Estimates, from a fitted model

For each compound: ML-estimated melting point [kelvins]; ML-estimated polycrystalline shear modulus [GPa]; ML-estimated highest optical phonon frequency [THz]
Ca$_{2}$ZnGe$_{2}$S$_{7}$ (space group P-42$_{1}$m, no. 113) is 1169 20.4 13.5
KHgCl$_{3}$ is 574 8.5 8.37
EuNiBr4 is 875 10.2 7.12
BaPdF$_{4}$ (space group I4/mcm, no. 140) is 1176 14.6 15.1
Ce$_{3}$Hg$_{5}$ is 1242 23.9 3.42
Rb$_{3}$SbF$_{6}$ is 781 8.7 14.6
Cu$_{10}$Pd$_{5}$O$_{16}$ (space group F-43m, no. 216) is 1375 34.2 18.0
Ce$_{2}$CoSn$_{8}$ is 1128 34.1 6.13
Bi$_{2}$Sb$_{4}$O$_{9}$ is 1011 27.0 21.0
BaCd$_{3}$F$_{8}$ is 1277 27.9 12.0
InCl$_{2}$ (indium dichloride) is 525 6.9 9.37
YbScO$_{3}$ is 2579 86 19.8
TlNiI3 is 760 8.9 5.94
Br$_{7}$GaS is 371 5.3 12.2
K3GdBr6 is 949 7.2 5.70
La$_{4}$Tl$_{9}$FeNi$_{4}$ is 1095 26.4 5.67
Cd$_{0.12}$Mg$_{0.88}$O is 2392 104 18.0
HfCuSeN (space group Pnma, no. 62) is 1810 52 17.2
BaCsF3 is 1282 16.1 7.95
SCl4 is 254 4.17 16.0
Re$_{7}$Ir$_{3}$ (space group I-43m, no. 217) is 2901 205 5.80
SeF$_{4}$ (selenium(IV) fluoride) is 250 7.0 22.7
Nd$_{3}$Al$_{5}$O$_{12}$ garnet is 2163 103 25.7
Na$_{8}$ZrO$_{6}$ is 1468 37.2 15.4